Learned estimates of DFT results for real and hypothetical materials (not first-principles results):

Calculations on strontium cadmium bromide (Sr2CdBr6) [C2/m] with ML-r2SCAN yield a band gap E_g neglecting spin-orbit coupling (r2SCAN) of 3.7 eV.
Calculations on C20H20Cl2CoN4O10 [P-1] with ML-HSE06 yield an estimated minimum direct band gap of 3.5 eV.